Surrogate-model predictions

formula & space group & case & theory & remark & result \\
\hline
Ga2O3 & C2/m & P_i with charge -1, β-phase & estimated r2SCAN & - & migration enthalpy 0.93 eV \\
3C-SiC & - & first-neighbour pair formed by Ta substituting for C and one N atom in place of a host C atom & surrogate HSE06 & - & energy released by the reaction N_C(+1) + Ta_C(+1) + 2 e⁻ → N_C–Ta_C(0) 0.12 eV \\
wurtzite GaN & P63mc & C on the Ga site paired with interstitial F & ML-predicted HSE06 & - & neutral binding energy 4.01 eV \\
monoclinic ZrO2 & - & Ga_O substitutional defect and Ca at a site normally held by Zr side by side & estimated HSE06 & - & binding energy (positive if they attract) (Ca_Zr(-2) + Ga_O(0) → Ca_Zr–Ga_O(-2)) 0.47 eV \\
diamond cubic Si & - & Se at a substitutional site paired with the vanadium interstitial & surrogate DFT-HSE06 & shallow levels aren't counted & transition level ε(2+/+) measured from the VBM 0.12 eV \\
monoclinic HfO2 & P21/c & La on Hf's site next to interstitial vanadium (V, which isn't a vacancy) & estimated HSE06 & shallow levels aren't counted & transition level above valence band (0/-1) 4.23 eV \\
θ-Al2O3 & C2/m & Re at a site normally held by Al in the first coordination shell of the Lu_Al substitutional defect & ML-predicted HSE06 & - & energy gain upon Lu_Al(0) + Re_Al(+2) → Lu_Al–Re_Al(+2) 0.05 eV \\
zinc-blende GaAs & F-43m & interstitial Na and Al on the Ga sublattice on neighbouring sites & estimated HSE06 & - & fixed-charge binding energy for Al_Ga(0) + Na_i(+1) → Al_Ga–Na_i(+1) -0.02 eV \\
AlAs & - & W_Al + V_Al complex in charge state 0, zinc-blende & ML-r2SCAN & - & energy barrier for diffusion (excluding formation) 2.15 eV \\
wurtzite AlN & - & extra Ni atom between lattice sites directly beside a single B atom replacing Al & surrogate HSE06 & - & binding energy (positive if they attract) (B_Al(0) + Ni_i(-1) → B_Al–Ni_i(-1)) 0.94 eV \\